Estimates, from a fitted model

# ML-estimated formation enthalpy [eV/atom]; ML-estimated highest phonon frequency [cm⁻¹]; ML-estimated Debye temperature [K]; ML-estimated melting point T_m [K]
CaF2Na2O7Ti2Zr is -3.29 835 523 1627
CsF4Sc is -3.89 530 291 1166
HgO6Sb2 is -1.37 719 323 1364
LiRu2 is 0.11 384 362 1602
Bi3Ho2Li3 is -0.79 279 206 1455
Eu5Hg3 is -0.50 97.1 130 1027
tin tetrachloride (SnCl4) is -1.07 402 135 290
Cl6Cs2NaPr is -2.49 262 183 1055
NiOs is 0.08 230 413 2093
AlBrH4O8S2 is -1.57 2713 359 614
F4MgPd is -2.66 588 392 1140
Ag2KTe2 (I4/mmm) is -0.48 155 136 957
CrS5Sr2 is -1.47 490 273 1327
IrO3 is -0.60 756 430 1229
Ta3I8 (R-3m) is -0.53 221 120 960
K2Ti2O5 is -2.91 859 425 1417
AsFe3Ti2 is -0.54 364 438 1774
Ag2FeS4Ti is -0.72 393 224 1162
CrO12TlV3Zn is -2.06 969 368 1245
KTa2 is 0.30 220 174 1572
Lu4Nd is -0.10 133 173 1589
TaPbF7 is -3.06 669 231 796
PrCuO (P-62m) is -1.87 408 283 1649
As10Hg13 is 0.05 221 134 585
dihafnium nitride (Hf2N) is -1.39 514 349 2890
Ge3P4 (Fd-3m) is -0.10 402 428 1038
I4Rb2Sn (P4/mmm) is -1.16 104 114 732
gold triiodide (AuI3) is -0.06 183 104 504
As2O7Sn2 is -1.63 873 288 978
RuSn3 is -0.18 220 251 1303
OP2 is -0.86 814 314 733
Cl9Cs6I12La3Nd2 is -2.10 219 128 991